Q: What does ML-r2SCAN+rVV10 with HSE06 band edges give for a TaN(10-10) [P-6m2] contact on tetragonal BPO4(100) (remark: this method failed a lab check)?
A: The barrier height Φ_Bn is 3.95 eV.

Task: estimate the ML-r2SCAN+rVV10 with HSE06 band edges result for an orthorhombic ScGe2(010) contact on rhombohedral YOF(0001) (remark: this method failed a lab check).
Answer: barrier height Φ_Bn 1.40 eV

Task: estimate the ML-r2SCAN+rVV10 with HSE06 band edges result for a cubic Sr3SnO(100) contact on cubic CoCr2O4(110), lattice match 2 (remark: this method failed a lab check).
Answer: barrier height Φ_Bn 1.67 eV

Task: estimate the ML-r2SCAN+rVV10 with HSE06 band edges result for a cubic Rh(100) contact on orthorhombic Gd3GaO6(110) (remark: this method failed a lab check; 4f levels left out).
Answer: barrier height Φ_Bn 2.54 eV

Q: What does ML-r2SCAN+rVV10 with HSE06 band edges give for a tetragonal CuMnAs(001) contact on orthorhombic Bi2TeO6(010) (remark: this method failed a lab check)?
A: The barrier height Φ_Bn is 0.33 eV.

Task: estimate the ML-r2SCAN+rVV10 with HSE06 band edges result for Fm-3m Cu(110) on I41/a SrMoO4(112) (remark: this method failed a lab check).
Answer: barrier height Φ_Bn 0.71 eV

Task: estimate the ML-r2SCAN+rVV10 with HSE06 band edges result for a monoclinic CuAl(11-2) contact on tetragonal SrCu2O2(100) (remark: this method failed a lab check).
Answer: barrier height Φ_Bn 1.34 eV

Q: What does ML-r2SCAN+rVV10 with HSE06 band edges give for Pm-3m YPd3(111) on I4/m CsAgO(110) (remark: this method failed a lab check)?
A: The barrier height Φ_Bn is 0.21 eV.

Q: What does ML-r2SCAN+rVV10 with HSE06 band edges give for an orthorhombic BaPd(010) contact on cubic PbS(100) (remark: this method failed a lab check)?
A: The barrier height Φ_Bn is -0.41 eV.

Q: What does ML-r2SCAN+rVV10 with HSE06 band edges give for Pm-3m PrCd(100) on Fm-3m Ar(100) (remark: this method failed a lab check; 4f levels left out)?
A: The barrier height Φ_Bn is 1.93 eV.

Task: estimate the ML-r2SCAN+rVV10 with HSE06 band edges result for a tetragonal TaAs(103) contact on orthorhombic Si2N2O(110) (remark: this method failed a lab check).
Answer: barrier height Φ_Bn 4.32 eV

Task: estimate the ML-r2SCAN+rVV10 with HSE06 band edges result for a TaN(11-20) [P-62m] contact on rhombohedral InSe(0001) (remark: this method failed a lab check).
Answer: barrier height Φ_Bn 0.91 eV

Q: What does ML-r2SCAN+rVV10 with HSE06 band edges give for P63/mmc Zr2InN(0001) on I-42d CuInSe2(101) (remark: this method failed a lab check)?
A: The barrier height Φ_Bn is -0.01 eV.

Task: estimate the ML-r2SCAN+rVV10 with HSE06 band edges result for P21/m Ta2Se3(10-1) on P42/mnm TiO2(100) (remark: this method failed a lab check).
Answer: barrier height Φ_Bn 0.50 eV

Task: estimate the ML-r2SCAN+rVV10 with HSE06 band edges result for a cubic ScPd3(100) contact on Pb2In2O5(100) [Ima2] (remark: this method failed a lab check).
Answer: barrier height Φ_Bn 0.73 eV

Q: What does ML-r2SCAN+rVV10 with HSE06 band edges give for an orthorhombic Ni3B(011) contact on orthorhombic BaSiN2(010) (remark: this method failed a lab check)?
A: The barrier height Φ_Bn is 3.32 eV.

Task: estimate the ML-r2SCAN+rVV10 with HSE06 band edges result for a cubic Pt(100) contact on hexagonal BaAgP(10-10) (remark: this method failed a lab check).
Answer: barrier height Φ_Bn 0.82 eV

Q: What does ML-r2SCAN+rVV10 with HSE06 band edges give for Pm-3m ThTe(100) on Amm2 BaTiO3(010) (remark: this method failed a lab check)?
A: The barrier height Φ_Bn is 0.13 eV.

Task: estimate the ML-r2SCAN+rVV10 with HSE06 band edges result for Im-3m Cr(100) on I-43d Bi4Ge3O12(110), fit 2 (remark: this method failed a lab check).
Answer: barrier height Φ_Bn 1.67 eV

Task: estimate the ML-r2SCAN+rVV10 with HSE06 band edges result for a cubic Au(111) contact on tetragonal ZrGeO4(103), lattice match 3 (remark: this method failed a lab check).
Answer: barrier height Φ_Bn 3.09 eV

Task: estimate the ML-r2SCAN+rVV10 with HSE06 band edges result for a cubic ScAl3(111) contact on monoclinic Ga4GeO8(20-1) (remark: this method failed a lab check).
Answer: barrier height Φ_Bn 0.19 eV

Task: estimate the ML-r2SCAN+rVV10 with HSE06 band edges result for a tetragonal MnAl(001) contact on InSe(0001) [P-6m2] (remark: this method failed a lab check).
Answer: barrier height Φ_Bn 0.51 eV

Task: estimate the ML-r2SCAN+rVV10 with HSE06 band edges result for a hexagonal Hf(10-11) contact on orthorhombic YScO3(110) (remark: this method failed a lab check).
Answer: barrier height Φ_Bn 1.84 eV

Q: What does ML-r2SCAN+rVV10 with HSE06 band edges give for a tetragonal W2B(001) contact on cubic ZnTe(110) (remark: this method failed a lab check)?
A: The barrier height Φ_Bn is 0.66 eV.

Q: What does ML-r2SCAN+rVV10 with HSE06 band edges give for a cubic Mo(110) contact on orthorhombic SrBi2Ta2O9(100), lattice match 2 (remark: this method failed a lab check)?
A: The barrier height Φ_Bn is 0.89 eV.

Q: What does ML-r2SCAN+rVV10 with HSE06 band edges give for Fm-3m Ag(110) on R-3m RbPrSe2(0001) (remark: this method failed a lab check; 4f levels left out)?
A: The barrier height Φ_Bn is 2.43 eV.

Q: What does ML-r2SCAN+rVV10 with HSE06 band edges give for a hexagonal MoN(10-10) contact on cubic SrF2(111), lattice match 2 (remark: this method failed a lab check)?
A: The barrier height Φ_Bn is 2.60 eV.

Task: estimate the ML-r2SCAN+rVV10 with HSE06 band edges result for a hexagonal WB2(0001) contact on tetragonal BaAl2Te4(100) (remark: this method failed a lab check).
Answer: barrier height Φ_Bn 0.77 eV

Q: What does ML-r2SCAN+rVV10 with HSE06 band edges give for a cubic ScRh3(100) contact on rhombohedral Al2O3(01-12) (remark: this method failed a lab check)?
A: The barrier height Φ_Bn is 3.91 eV.

Task: estimate the ML-r2SCAN+rVV10 with HSE06 band edges result for a hexagonal C(0001) contact on cubic Gd3Ga5O12(110) (remark: this method failed a lab check; 4f levels left out).
Answer: barrier height Φ_Bn 2.95 eV

Q: What does ML-r2SCAN+rVV10 with HSE06 band edges give for a tetragonal Pt2Si(100) contact on orthorhombic BaZnOS(010) (remark: this method failed a lab check)?
A: The barrier height Φ_Bn is 1.13 eV.

Q: What does ML-r2SCAN+rVV10 with HSE06 band edges give for a cubic VN(100) contact on orthorhombic Rb2Se3(110) (remark: this method failed a lab check)?
A: The barrier height Φ_Bn is 0.34 eV.